{"formula": "SrTiN2 (001) [P4/nmm] on GeTe (110) [Fm-3m]", "xc": "ML-r2SCAN+rVV10 with HSE06 band edges", "ΔEv (SrTiN2 relative to GeTe) [eV]": -0.37}
{"formula": "single-layer BiOCl/NbN (100) interface", "xc": "ML-r2SCAN+rVV10", "rigid work of separation [J m⁻²]": 0.79}